A fitted model's guesses for materials that may not exist (not calculations).

Task: estimate the ML-r²SCAN+rVV10 with HSE06 band edges result for a substitutional tin impurity at the arsenic site in Ga4Sb3As (space group P-43m) (at the chemical potential limit most favorable to the defect) (remark: further charges may be stable).
Answer: defect formation energy at mid-gap 0.26 eV

Q: What does ML-r2SCAN meta-GGA give for HfTaCuNi3MoPt3 (space group F-43m)?
A: The estimated energy gap is 0.00 eV.